1. silver chloride (110)/Zn2PN3 (100): ML-r2SCAN+rVV10 with HSE06 band edges valence band offset (AgCl relative to Zn2PN3) -0.03 eV
2. copper indium diselenide (110)/yttrium orthoferrite (110): ML-r2SCAN+rVV10 with HSE06 band edges valence band offset (CuInSe2 relative to YFeO3) 2.00 eV
3. potassium chloride (100)/BiCuS2 (100): ML-r2SCAN+rVV10 with HSE06 band edges valence band offset (KCl relative to BiCuS2) -2.69 eV
4. Pbca PdS2(001) on F-43m AlAs(100): ML-r2SCAN+rVV10 with HSE06 band edges valence band offset (PdS2 relative to AlAs) 0.06 eV
5. tantalum borate (100)/indium nitride (10-10): ML-r2SCAN+rVV10 with HSE06 band edges valence band offset (TaBO4 relative to InN) -2.39 eV
6. Fm-3m CaO(100) on P6222 CrGa2(10-10): ML-r2SCAN+rVV10 with HSE06 band edges valence band offset (CaO relative to CrGa2) -2.50 eV
7. zinc tungstate (111)/monoclinic zirconia (110): ML-r2SCAN+rVV10 with HSE06 band edges valence band offset (ZnWO4 relative to ZrO2) -0.40 eV
8. MgO2H2 (0001)/cubic gallium nitride (100): ML-r2SCAN+rVV10 with HSE06 band edges valence band offset (MgO2H2 relative to GaN) -3.27 eV